Approximate values from a learned model for possibly hypothetical materials

ML-r2SCAN run on Bi3FeO6 [No. 146], temperature: 300 finished: isotopically pure average lattice thermal conductivity at room temperature (r2SCAN, BTE) = 1.98 W/m·K
ML-r2SCAN run on CoB [No. 187] finished: orientation-averaged linear expansion coefficient α(300 K) = 8.0 ×10⁻⁶ K⁻¹
ML-r2SCAN run on Ra2(C3O3N3)(OCN) [No. 2] finished: estimated E_gap = 4.86 eV
ML-r²SCAN+rVV10 run on tetragonal Zr3Si(110) on hexagonal NiAs(10-10) (remark: this method failed a lab check) finished: ideal work of separation (W_sep) = 3.64 J m-2